Pm-3m Sc3InN(100) on Fd-3m LaNi2(110)
functional: ML-r2SCAN+rVV10
contact potential difference (CPD): 0.52 eV

Fm-3m Co(111) on Cmcm ScGe(111)
functional: ML-r2SCAN+rVV10
contact potential difference (CPD): 0.97 eV

body-centered cubic Mo(100)/trigonal IrGe4(10-11)
functional: ML-r2SCAN+rVV10
contact potential difference (CPD): -0.63 eV

P63/m Nb3S4(10-10) on Fm-3m Pt(111)
functional: ML-r2SCAN+rVV10
contact potential difference (CPD): -2.26 eV

rutile-type IrO2(110)/cubic LaS(100)
functional: ML-r2SCAN+rVV10
contact potential difference (CPD): 3.53 eV

tetragonal MnIr(101)/tetragonal Ta2Si(112)
functional: ML-r2SCAN+rVV10
contact potential difference (CPD): 0.93 eV

full-Heusler Co2FeAl(110)/orthorhombic HfTe5(010)
functional: ML-r2SCAN+rVV10
contact potential difference (CPD): 0.34 eV

tetragonal MoB(001)/α-W(100), lattice match 4
functional: ML-r2SCAN+rVV10
contact potential difference (CPD): 0.29 eV

Pnma PtSi(011) on P63/mmc Sr(10-10)
functional: ML-r2SCAN+rVV10
contact potential difference (CPD): 2.32 eV

I4/mcm CoSn2(110) on Im-3m Mo(110), fit 2
functional: ML-r2SCAN+rVV10
contact potential difference (CPD): -0.22 eV

cubic YPt3(110)/hexagonal NbAu2(10-10)
functional: ML-r2SCAN+rVV10
contact potential difference (CPD): 0.73 eV

1T-PtTe2(0001)/cubic RuAl(110), lattice match 3
functional: ML-r2SCAN+rVV10
contact potential difference (CPD): -0.36 eV